{"compound": "TiZr₂GeO₈", "space_group": "I4̄, No. 82", "method": "ML-DD-r2SCANH with spin-orbit coupling", "predicted band gap [eV]": 5.56}
{"compound": "Zn₂Ca₁₂LiB₁₉O₄₃", "space_group": "P2₁, No. 4", "method": "an ML model of an optimally tuned hybrid", "predicted band gap [eV]": 8.23}
{"compound": "trizinc tellurate", "space_group": "R3̄, No. 148", "method": "ML-HSE06", "predicted band gap [eV]": 3.37}
{"compound": "CrAl₃K₃C₆N₁₄", "space_group": "P2₁, No. 4", "method": "ML-HSE06", "predicted band gap [eV]": 2.40}
{"compound": "Al₂Fe₂Bi₂O₉", "space_group": "Pbam, No. 55", "method": "ML-HSE06", "predicted band gap [eV]": 3.44}
{"compound": "ZrBi₂O₅", "space_group": "P2₁/c, No. 14", "method": "an ML model of an optimally tuned hybrid with spin-orbit coupling", "predicted band gap [eV]": 3.58}
{"compound": "Eu₂Li₆SrP₁₂", "space_group": "P3̄, No. 147", "method": "ML-HSE06", "predicted band gap [eV]": 0.46}
{"compound": "MgKF₅", "space_group": "P1̄, No. 2", "method": "ML-HSE06", "predicted band gap [eV]": 4.02}
{"compound": "HgNb₂K₆Te₉", "space_group": "I4̄3m, No. 217", "method": "ML-HSE06", "predicted band gap [eV]": 1.64}
{"compound": "Ca₅P₈", "space_group": "C2/m, No. 12", "method": "ML-GW (G0W0 from r2SCAN)", "predicted band gap [eV]": 2.17}
{"compound": "PaNiBa₂O₆", "space_group": "C2/m, No. 12", "method": "ML-HSE06", "predicted band gap [eV]": 2.06}
{"compound": "Fe₄I₃O₂F₄", "space_group": "Im3̄m, No. 229", "method": "ML-HSE06", "predicted band gap [eV]": 0.39}